ML estimates for real and hypothetical materials.

CsSbCl6 [C2/c], (20-1) surface; ML-DFT-r2SCAN; ionization energy: 7.73 eV
Ti₄In [Pbcm, No. 57]; ML-DFT-r2SCAN; shear modulus: 51 GPa
Y₅Ga [Cmmm, No. 65], (010) surface plane; ML-DFT-r2SCAN; surface energy: 0.94 J/m2
a-Zr₂₆O₂₈H₄₆ (density 2.401 g/cm³); ML-r2SCAN+rVV10 (remark: a learned potential made the glass); formation energy: -1.69 eV/atom
SrHf0.75Ti0.25O3/BaZr0.75Sn0.25O3 on LaSc0.5In0.5O3(001); an ML model of a dielectric-dependent hybrid+SOC (remark: this method failed a lab check); hole barrier from the first layer into the second: 0.21 eV
CaAg₂Pd₄ [I4/mmm, No. 139], (001) surface plane; ML-RPBE; adsorption energy of C by RPBE: 2.84 eV
CuInTe₂(110)/MgF₂(100) heterojunction; ML-r2SCAN+rVV10 with HSE06 band edges; valence offset (film less substrate): 6.37 eV
SrSnO₃(001)/AgAlSe₂(101) heterojunction; ML-r2SCAN+rVV10 with HSE06 band edges; valence offset (film less substrate): -2.42 eV
Mg2SeS [Pna21], (013) surface; ML-r2SCAN+rVV10; surface energy: 0.65 J/m2
Ga₉Sb₇Se₉ [R3, No. 146]; ML-r2SCAN+rVV10; mean electron effective mass: 0.28 m_e
MnZnRe₂O₁₀ [R3m, No. 160]; ML-r2SCAN+U and HSE06; static dielectric constant: 6.7
Ho2B4C [Immm], (130) surface; ML-DFT-r2SCAN; surface energy: 1.85 J/m2
Re [Im3̄m, No. 229], dilute-limit Ga incorporation; ML-DFT-r2SCAN; heat of solution from its element: 0.15 eV
Li₃LaMgCdSn₂As₆ [I4̄, No. 82]; ML-r2SCAN and r2SCAN+rVV10; static dielectric constant: 18.0
PtSn₂Ga [P4/mmm, No. 123]; ML-DFT-r2SCAN; shear modulus: 17.1 GPa
Cs₂AgAs [Cmcm, No. 63], (011) surface plane; ML-DFT-r2SCAN; ionization energy: 1.91 eV
Y₃Al₃C₃N₂ [C2/m, No. 12]; ML-r2SCAN+rVV10; bulk modulus: 159 GPa
amorphous 63.5SiO₂·30.7BaO·5.8La₂O₃; ML-r2SCAN with HSE06's shift (remark: a learned potential made the glass; this method failed a lab check); predicted Tauc gap: 6.32 eV
TiSi2O6 [P21/c], (11-1) surface; ML-DFT-r2SCAN; surface energy: 1.01 J/m2
Li₂BeGeS₄ [Pmn2₁, No. 31], Beᵢ, at the chemical potential limit most favorable to the defect; ML-r2SCAN with HSE06 band edges (remark: further charges may be stable); formation energy with Fermi level in mid gap: 2.37 eV
Rb₂Fe₃Sb₂P₂O₁₆ [P1̄, No. 2]; ML-DFT-HSE06; predicted band gap: 2.96 eV
amorphous Sn80Y11W9 oxide; ML-DFT-r2SCAN (remark: a learned potential made the glass); static dielectric constant: 15.1
Zn₃BeTe₄ [I4̄2m, No. 121], Li_Zn, at the chemical potential limit most favorable to the defect; ML-r2SCAN+rVV10 with HSE06 band edges (remark: further charges may be stable); formation energy with Fermi level in mid gap: -0.43 eV
LaSe on H-terminated diamond(110); ML-DFT-r2SCAN; interface energy: -0.20 J/m²
Y₃ScIn₁₂Fe₂Pd [P6̄m2, No. 187], (112̄0) surface plane; ML-DFT-r2SCAN; surface energy: 0.94 J/m2
NiPdAs₂ [C2/c, No. 15]; ML-DFT-r2SCAN; predicted band gap: 0.00 eV
Hg₀.₃₁₂₅Zn₀.₆₈₇₅Se₀.₃₇₅Te₀.₆₂₅/CdSe heterostructure, coherently strained to (001)-oriented CdS₀.₅Te₀.₅; ML-HSE06+SOC (remark: this method failed a lab check); electron barrier from the first layer into the second: -0.26 eV
Ni₂IrPd [P4/mmm, No. 123]; ML-DFT-r2SCAN; predicted band gap: 0.00 eV
Y₂ReZrN₂ [P6₃/mmc, No. 194], (112̄8) surface plane; ML-DFT-PBEsol; work function: 3.01 eV
VP₄/AlN(0001); ML-r2SCAN with HSE06 band edges (remark: this method failed a lab check); electron barrier: 2.16 eV
Lu₈Mg₃Sb₄TaF₂₈ [P1, No. 1]; ML-DFT-HSE06; predicted band gap: 1.22 eV
Ge3SeO2 [P21/m], (100) surface, from the bulk band edges; ML-r2SCAN+rVV10; ionization energy: 4.74 eV